Calculated results with some random noise added

formula	space group	case	theory	remark	result
wurtzite GaN	-	As_N–Be_Ga complex	approximate HSE06	As_N–Be_Ga(+4) can rearrange into a lower defect; As_N–Be_Ga(+4) has rearranged away from the named sites; As_N–Be_Ga(+4) may not be converged; As_N–Be_Ga can rearrange into a lower defect	binding energy (positive if they attract) (As_N(+1) + Be_Ga(0) + 3 h⁺ → As_N–Be_Ga(+4)) 2.39 eV
TaN	P-6m2, #187	Cu–vacancy pair moving on the Ta sublattice, WC-type	approximate r2SCAN	2 of the search's elastic bands or relaxations gave no result, which could hide a lower path	migration barrier (within the (0 0 1) plane) 2.78 eV
wurtzite ZnO	-	F_O–Mg_Zn complex	approximate HSE06	-	binding energy (positive if they attract) (between neutral defects) 0.01 eV
monoclinic HfO2	P21/c	F on O's site next to Sc on Hf's site	approximate HSE06	-	binding energy (positive if they attract) (F_O(+1) + Sc_Hf(-1) → F_O–Sc_Hf(0)) 0.55 eV
diamond cubic Si	-	Au_Si–Mn_i complex	approximate HSE06	-	binding energy (positive if they attract) (between neutral defects) 2.12 eV
2H-WSe2	P63/mmc	Re on W's site next to a vacancy of W	approximate HSE06	the donor level of Re_W is probably too deep	binding energy (positive if they attract) (Re_W(0) + v_W(-2) → Re_W–v_W(-2)) 1.11 eV
corundum (Al2O3)	-	H_i–O_i complex	approximate HSE06	the host may rearrange around H_i–O_i(+3); the host may rearrange around O_i(+2)	binding energy (positive if they attract) (H_i(+1) + O_i(+2) → H_i–O_i(+3)) -0.32 eV
β-Si3N4	P63/m, #176	C_N–P_Si complex	approximate HSE06	some electrons of C_N–P_Si(-4) may be the host's own; C_N–P_Si(-4) may not be converged	transition level above valence band (-2/-4) 5.26 eV